# Learned estimates of DFT results

We ran ML-r2SCAN on SnMg<sub>2</sub> (Cmcm, orthorhombic) and found that its total magnetic moment per atom is 0.000 μ_B/atom.